Task: estimate the ML-r²SCAN result for one strontium and one titanium atom with their lattice sites swapped in N4 Sr4 Ti1 in P-1, no. 2 (charge: 0).
Answer: energy to exchange two nearby atoms 3.07 eV

Q: What does ML-r²SCAN give for one aluminum and one antimony atom with their lattice sites swapped in zinc-blende AlSb (charge: 0)?
A: The energy to exchange two nearby atoms is 2.87 eV.